Output of a DFT surrogate for possibly hypothetical materials.

NdErSc2O6 [P-1] by ML-r2SCAN → r2SCAN electronic dielectric constant 4.3
monolayer α-In2Se3 (tetrahedral In down) on Ru(10-10) by ML-r2SCAN+rVV10 → rigid work of separation 4.3 J m-2
FeB4 deposited on Cd2SeTe(001) by ML-r2SCAN with HSE06 band edges (remark: this method failed a lab check) → n-type Schottky barrier 0.0 eV
NiGe2Pt [P312] by ML-r2SCAN, quasi-harmonic to first order → average linear CTE at 300 K (r2SCAN) 12 ppm/°C
TbTe(100) with a CoSn2(100) overlayer by ML-r2SCAN+rVV10 (remark: this method failed a lab check) → work of interfacial separation 1.2 J m-2
junction between Si1−xGex (x = 0.1875) and Si on Si0.625Ge0.375(001) by ML-HSE06 + SOC (remark: this method failed a lab check) → CBM of Si relative to Si0.8125Ge0.1875 -0.2 eV
NaPS2 [Cc], temperature: 300 by ML-r2SCAN → lattice contribution to the thermal conductivity at 300 K (directional average, single isotope per element, r2SCAN + BTE) 1.0 W/m-K
ZrBaTiOx glass (Zr:Ba:Ti = 75:14:11) by ML-r2SCAN (remark: a learned potential made the glass) → ε(0) 21
Ti4MoRe5 [P4/mmm] by ML-r2SCAN → formation energy -0.4 eV atom⁻¹
Fd-3m ZrMo2(110) on Im-3m Nb(100) by ML-r2SCAN+rVV10 (remark: this method failed a lab check) → work of interfacial separation 4.7 J m-2
GaMn2Br6 [P-31m] by ML-r2SCAN+U+rVV10 → estimated E_gap 2.4 eV
NiGe(001)/CaS(100) stack, lattice match 2 by ML-r2SCAN+rVV10 with HSE06 band edges (remark: this method failed a lab check) → n-type Schottky barrier 1.1 eV
amorphous In82Si18 oxynitride with 48% N by ML-r2SCAN (remark: a learned potential made the glass) → ε(0) 18
junction between InxGa1−xAs (x = 0.625) and InP on GaAs(110) by ML-HSE06 + SOC (remark: this method failed a lab check) → VBM of In0.625Ga0.375As relative to InP 0.5 eV
Na2CaF4 [P21/c] by ML-r2SCAN → optical dielectric constant 1.9
Li2PdO2(001)/BiOCl(001) stack by ML-r2SCAN+rVV10 with HSE06 band edges → VBM of Li2PdO2 relative to BiOCl 2.7 eV
Ti–Hf–B glass (79 at.% Ti, 11 at.% Hf and 10 at.% B) by ML-r2SCAN (remark: a learned potential made the glass; the modulus is about 15% above a fully relaxed glass's) → tensile modulus 97 GPa
CaGe [P3m1], single Ca ↔ Ge site swap, charge: 0 by ML-r2SCAN → energy cost of swapping two nearby atoms 4.2 eV
cubic GaN(100)/PbS(100) stack by ML-r2SCAN+rVV10 with HSE06 band edges → VBM of GaN relative to PbS -1.8 eV
AgAlTi2O6 [R-3] by ML-r2SCAN → r2SCAN electronic dielectric constant 4.7
Np7SnGe23 [Pm-3m] by ML-r2SCAN → ω_p 2.8 eV
junction between InAs1−xSbx (x = 0.5) and InxGa1−xAs (x = 0.875) on GaSb(001) by ML-HSE06 + SOC (remark: this method failed a lab check) → VBM of InAs0.5Sb0.5 relative to In0.875Ga0.125As 0.4 eV
Ca2SiO4 [I4/mmm], N on O's site by ML-r2SCAN with HSE06 band edges (remark: further charges may be stable) → (+1/0) thermodynamic transition level above the valence band edge 1.2 eV
La2O2Te(102)/Mg2Ge(110) stack by ML-r2SCAN+rVV10 with HSE06 band edges → VBM of La2O2Te relative to Mg2Ge -1.3 eV
Ca3Y2Al8Ni3O24 [P1], neutral Y-site vacancy, μ_Y at the Y-rich limit by ML-r2SCAN+U → formation energy 13.8 eV
Sc(0001)/PbF2(110) by ML-r2SCAN+rVV10 with HSE06 band edges → n-type Schottky barrier 1.8 eV
Sc2Ti7Ni24Ru(001) slab [Fmm2] by ML-r2SCAN → work function φ 4.5 eV
Sr6Ag2Ga [Amm2] by ML-r2SCAN+rVV10 → shear elastic modulus 10 GPa
junction between GaSb and AlxGa1−xSb (x = 0.9375) on InP(110) by ML-HSE06 + SOC (remark: this method failed a lab check) → VBM of GaSb relative to Al0.9375Ga0.0625Sb 0.4 eV
Si-Sc-O-N glass (cation ratio Si:Sc = 67:33, N/(N+O) = 0.27) by ML-HSE06 (remark: a learned potential made the glass) → estimated E_g including tail states 4.3 eV
PrSiCl5 [P2_1/m] by ML-HSE06 (remark: 4f levels left out) → estimated E_gap 3.4 eV
Ca-doped Pt at 750 K by ML-r2SCAN → intergranular segregation free energy -0.8 eV